These calculated values have been blurred a little, so none is exact

approximate r2SCAN meta-GGA gives boron-vacancy-assisted migration of boron-site tin in zinc-blende BAs (q = -2) (remark: The r2SCAN search in 216 sites also met a path whose top is at only about 3.6 eV) a three-dimensional migration energy of 3.85 eV.
approximate HSE06 hybrid DFT gives Br$_{\mathrm{i}}$ diffusion in zinc-blende GaAs (q = +1) a three-dimensional migration energy of 1.66 eV.
approximate r2SCAN meta-GGA gives tantalum-vacancy-assisted migration of tantalum-site ruthenium in WC-type TaN (remark: 2 of the search's elastic bands or relaxations gave no result, which could hide a lower path) a barrier to migration along the (0 0 1) plane of 4.41 eV.
approximate r2SCAN meta-GGA predicts that Cu migration by the interstitial mechanism in ZrSiO4 in I41/amd (zircon-type, charge +1) has a migration barrier height along [0 0 1] of 0.16 eV.
approximate r2SCAN meta-GGA gives Sb migration by the interstitial mechanism in GaP in F-43m (zinc-blende, charge +1) a three-dimensional migration energy of 1.36 eV.
approximate r2SCAN meta-GGA predicts that S$_{\mathrm{i}}$ diffusion in rhombohedral YOF (q = +2) (remark: In r2SCAN a form with the displaced host atom further from the guest, or the host further rearranged, lies up to 0.6 eV below the lowest compact form; In r2SCAN the search met a form with two or more host atoms on other elements' sites, 2.3 eV under the path's top) has a barrier to migration along the (0 0 1) plane of 1.3 eV.
approximate r2SCAN meta-GGA predicts that W migration by the vacancy mechanism in Ru in P63/mmc (hcp, on Ru's site, paired with a vacancy of Ru) has a three-dimensional migration energy of 1.9 eV.
approximate r2SCAN meta-GGA predicts that Mg$_{\mathrm{i}}$ diffusion in anatase TiO$_{2}$ (q = +2) has a three-dimensional migration energy of 0.38 eV.
approximate r2SCAN meta-GGA predicts that Zn migration by the vacancy mechanism in W in Im-3m (bcc, on W's site, paired with a vacancy of W) has a three-dimensional migration energy of 2.38 eV.
approximate r2SCAN meta-GGA predicts that As$_{\mathrm{i}}$ diffusion in rutile SnO$_{2}$ (q = +5) has a migration barrier height along [0 0 1] of 0.98 eV.
approximate r2SCAN meta-GGA predicts that Al$_{\mathrm{i}}$ diffusion in bixbyite Sc$_{2}$O$_{3}$ (q = +3) has a three-dimensional migration energy of 1.17 eV.
approximate r2SCAN meta-GGA predicts that Cr migration by the interstitial mechanism in ZnO in P63mc (wurtzite, charge +3, unpaired electrons: 3) has a barrier to migration along the (0 0 1) plane of 1.26 eV.
approximate r2SCAN meta-GGA predicts that Mn$_{\mathrm{i}}$ diffusion in rhombohedral LaAlO$_{3}$ (q = +2, unpaired electrons: 3) has a three-dimensional migration energy of 2.63 eV.
approximate r2SCAN meta-GGA predicts that vanadium migration by the interstitial mechanism in In2O3 in Ia-3 (bixbyite, charge +3, unpaired electrons: 2) has a three-dimensional migration energy of 1.38 eV.
approximate r2SCAN meta-GGA predicts that O$_{\mathrm{i}}$ diffusion in fluorite-type CaF$_{2}$ (q = 0) has a three-dimensional migration energy of 0.45 eV.
approximate HSE06 hybrid DFT gives N$_{\mathrm{i}}$ diffusion in θ-Al$_{2}$O$_{3}$ (q = -1) a migration barrier height along [0 1 0] of 1.38 eV.